# Learned estimates of DFT results for materials that may not exist (not simulated directly)

| formula | space group | functional | remark | result |
|---|---|---|---|---|
| Ra₆Pt₂Se (101̄) surface | C2/m | ML-DFT-r2SCAN | - | E_vac − EF 2.30 eV |
| Al₂O₃ with a crystalline Ti₃ZrC₄ overlayer, with 4.5 O/nm² at the interface | - | ML-DFT-r2SCAN | a learned potential made the glass; this method failed a lab check | Φm,eff 3.68 eV |